Surrogate-model predictions

surrogate HSE run on Y2O3 [Ia-3], B migration by the interstitial mechanism, bixbyite, charge +1 finished: migration barrier = 1.66 eV
ML-r²SCAN run on cuprite copper(I) oxide, Mn_i diffusion, neutral finished: migration barrier = 0.56 eV
surrogate HSE run on HfZrO4 (HZO) [Pc], pair made of a germanium atom occupying a zirconium lattice site and a magnesium atom occupying a hafnium lattice site, an ordered alloy (remark: shallow levels aren't counted) finished: (0/+) thermodynamic transition level above the valence band edge = 0.85 eV
ML-HSE run on bixbyite indium(III) oxide, pair made of a hafnium atom occupying an indium lattice site and nitrogen in an interstitial position finished: binding energy Eb for Fermi level at the conduction band minimum (isolated defects minus complex) = 1.03 eV
ML-HSE run on ZnTe [F-43m], Bi migration by the interstitial mechanism, zinc-blende, charge +1 finished: migration barrier = 0.93 eV
surrogate HSE run on 2H-molybdenum disulphide [P63/mmc], pair made of a titanium atom occupying a molybdenum lattice site and beryllium in an interstitial position finished: binding energy Eb for Fermi level at the valence band maximum (isolated defects minus complex) = 1.3 eV
estimated HSE run on alpha-quartz silicon dioxide [P3221], pair made of a tin atom occupying a silicon lattice site and beryllium in an interstitial position finished: binding energy Eb for Fermi level at the valence band maximum (isolated defects minus complex) = 0.24 eV
surrogate HSE run on monoclinic zirconium dioxide [P21/c], pair made of a gallium atom occupying an oxygen lattice site and a nitrogen atom occupying an oxygen lattice site (remark: shallow levels aren't counted) finished: (4+/6+) thermodynamic transition level above the valence band edge = 0.87 eV